Estimates for ideal, clean interfaces

formula, functional, remark, work of separation W_sep [J m⁻²]
trigonal Sb₂Te (0001) with a cubic Ba₃SnO (100) overlayer, ML-predicted r2SCAN+rVV10, -, 1.3
Nb (110)/V₂O₅ (001), ML-predicted r2SCAN+rVV10, this method failed a lab check: a work of adhesion's change between two substrates, 3.3
orthorhombic LaGaO₃ (100) with a rhombohedral BiFeO₃ (112̄0) overlayer, ML-predicted r2SCAN+rVV10, -, 2.9
cubic Mg₂Ge (111) with a bcc K (111) overlayer, ML-predicted r2SCAN+rVV10, this method failed a lab check: work of separation, 0.5
monoclinic BiVO₄ (010) with a tetragonal Ba₄Sb₂O (001) overlayer, ML-predicted r2SCAN+rVV10, -, 1
tetragonal NbAs (001) with a fcc Cu (100) overlayer, ML-predicted r2SCAN+rVV10, -, 4.1
tetragonal AgAuF₄ (100) with a hexagonal BN (0001) overlayer, ML-predicted r2SCAN+rVV10, -, 0.4
L21 Co₂FeAl (100) with a tetragonal CoPt (001) overlayer, ML-predicted r2SCAN+rVV10, -, 4.3
orthorhombic PbCl₂ (001) with a tetragonal Bi₂O₂Te (103) overlayer, ML-predicted r2SCAN+rVV10, -, 0.4
cubic TbHg (100) with a cubic Nb₃Ge (100) overlayer, ML-predicted r2SCAN+rVV10, -, 3.3
R-3m PtCoO2(01-12) on P4/mmm PdHg(101), ML-predicted r2SCAN+rVV10, -, 1.6
tetragonal Bi₂O₂Te (112) with a tetragonal TiSb₂ (101) overlayer, ML-predicted r2SCAN+rVV10, this method failed a lab check: work of separation, 0.9